Neural-network predictions for real and hypothetical materials (not simulated directly).

Crystal  Space group  Case  Theory  Work function [eV]
Ti12AlAg3O4  Pm-3m  (211) surface  ML-r2SCAN  3.59